GeSiO₄ (P3₁21, no. 152), point defect Beᵢ | an ML model of the study of a defect (r2SCAN, against HSE06's band edges) (remark: further charges may be stable) | defect formation energy for a midgap Fermi level, minimized over the allowed atomic chemical potentials 1.73 eV